Rough figures, taken from calculations and perturbed at random.

Approximate HSE06 predicts the binding energy (positive if they attract) (between neutral defects) for H_{i}–H_{i} in rutile tin dioxide to be about -0.7 eV.
In the approximate HSE06 description of Pb substituting for Ge or Si at the Si0.75Ge0.25/Si(110) heterointerface (1.19×10¹⁴ per cm²) (remark: the alloy is an ordered stand-in), the segregation energy (from the interior of Si) is 0.0 eV.
This section concerns N_{O}–Sn_{Ga} in beta-gallium(III) oxide, whose transition level above valence band (+2/+1) in approximate PBE0 is 1.51 eV.
The approximate r2SCAN prediction for the lowest energy found relative to the nearest pair (charge +1, 5.91 Å apart) of N_{P}–O_{P} in indium phosphide (InP) is about -0.04 eV.
Estimated segregation energy (from the interior of Si0.5Ge0.5) for As substituting for Ge or Si at the Si0.5Ge0.5/Si(110) heterointerface (1.19×10¹⁴ per cm²) (remark: the alloy is an ordered stand-in) (approximate r2SCAN): -0.1 eV.
This section concerns As_Si at the a-Ti0.50(Si,Ge)0.50/Si0.5Ge0.5 contact (sample 7, plane 3, site 1, neighbours: 3 Ge, 1 Si), whose segregation energy from the bulk in approximate r2SCAN (VASP, relaxed, k points: 4) is about -0.6 eV.
For Mn_{Ga}–O_{N} in gallium nitride (GaN), we find the approximate HSE06 binding energy (positive if they attract) (Fermi level at the conduction band's bottom) to be 1.14 eV.
Our approximate r2SCAN (VASP, relaxed, k points: 4) estimate of the shift of the electron barrier for Al for Si in plane 4 (site 1, with 4 Si as neighbours) at a contact of amorphous Ti0.50Si0.50 on Si, sample 14 is 0.31 eV.
Turning to C_{N}–P_{N} in gallium nitride (GaN), the approximate HSE06 binding energy (positive if they attract) (between neutral defects) amounts to about 0.6 eV.
Within approximate r2SCAN, the segregation energy per defect for a Σ13(510) copper grain boundary containing a monovacancy at the compressed site, O substituted at the spacious site and one C atom in interstitial void 1 comes to about -1.0 eV.
Entry for the W Σ13(134) GB + H_i (site 2): approximate r2SCAN segregation energy per defect = about -1.04 eV.
The approximate r2SCAN+rVV10 prediction for the unrelaxed work of separation of 1L phosphorene in contact with Td-WTe2 is 0.75 J/m².
Here the shift of the electron barrier for the B dopant occupying Si site 2 in plane 2 of an amorphous Ti0.50Si0.50 contact to Si (1 Ti and 3 Si nearest neighbors, sample 16) is given by approximate r2SCAN (Ansatz, unrelaxed, k points: 2) as 0.04 eV.
Property: vacancy formation energy; system: Re migration by the vacancy mechanism in Ir (Fm-3m, fcc, on Ir's site, paired with a vacancy of Ir); approximate r2SCAN value: 1.29 eV.
This section concerns Al_{Y}–Ca_{Y} in cubic yttria (Ia-3), whose lowest energy found relative to the nearest pair (charge -1, 5.31 Å apart) in approximate r2SCAN is 0.29 eV.
When Cr migration by the interstitial mechanism in ZnTe (F-43m, zinc-blende, charge 0, unpaired electrons: 4) (remark: The search reached its limit of time before it had tried every likely hop, so a lower path is likelier than usual; In r2SCAN, at the highest saddle, a mostly filled level lies 0.15 eV above the host's conduction edge, so with that method's gap the defect may not hold this charge there; The lowest form's or the saddle's largest moves, in the smaller cell and then in HSE06, add up to over 0.8 Å, so HSE06's value is less sure) is treated with approximate HSE06, the migration barrier (in all three dimensions) is 1.1 eV.
Approximate r2SCAN predicts the unrelaxed work of separation for amorphous HfO2 with an IrZr overlayer (remark: a learned potential made the glass) to be 3.40 J/m².
For reference, the approximate HSE06 + spin-orbit coupling electron barrier from the first layer into the second for the In0.6875Ga0.3125P/MgS0.5625Se0.375Te0.0625 heterojunction on In0.6875Ga0.3125P(110) (remark: this method failed a lab check: barrier for electrons) is 0.46 eV.
